Estimated by a model fitted to DFT

With estimated HSE06, we obtain for the Cr_i-K_i pair in polar orthorhombic HfO2 a E_B (neutral) of 1.24 eV. Calculations on the La_Al-Li_Al complex in 2H-AlN with ML-predicted HSE06 (remark: shallow levels aren't counted) yield a location of ε(+2/+1) above the valence band edge of 0.07 eV.